Properties predicted by machine learning for possibly hypothetical materials (not simulated directly):

Calculations on PtNb3Se6 (space group P6322) with ML-DFT-HSE06 yield an estimated energy gap of 0.00 eV.
Calculations on Mg₃Ga₇Sb₇As₂ (space group R3) with ML-DD-r2SCANH with spin-orbit coupling yield an estimated energy gap of 0.92 eV.
With ML-DFT-HSE06, we obtain for Ge₂SbAuBr₄F₆ (space group P1̄) an estimated energy gap of 3.39 eV.
Calculations on BaAg2SnF8 (space group P2/m) with ML-DFT-HSE06 yield an estimated energy gap of 3.40 eV.
With ML-DD-r2SCANH with spin-orbit coupling, we obtain for Ba₂CdS₃ (space group Pnma) an estimated energy gap of 3.65 eV.
Calculations on BaAg2AlF8 (space group P-1) with ML-DD-r2SCANH with spin-orbit coupling yield an estimated energy gap of 2.39 eV.
With ML-DFT-HSE06, we obtain for Tl₂MgNd₂Te₆ (space group C2/m) (remark: 4f levels left out) an estimated energy gap of 0.81 eV.
With ML-DFT-HSE06, we obtain for YB3O6 (space group Pca21) an estimated energy gap of 7.39 eV.
With ML-DFT-HSE06, we obtain for Sm₃GaS₆ (space group Pnnm) (remark: 4f levels left out) an estimated energy gap of 1.60 eV.
With ML-DFT-HSE06, we obtain for ordered Y₅Te₁.₅S₁.₅ (space group P6̄m2) an estimated energy gap of 0.00 eV.
Calculations on Y₂ScIn₆N₉ (space group P4₁2₁2) with ML-DFT-HSE06 yield an estimated energy gap of 1.50 eV.
With ML-DFT-HSE06, we obtain for Gd₆SiIrBrCl₁₁ (space group P1̄) an estimated energy gap of 0.58 eV.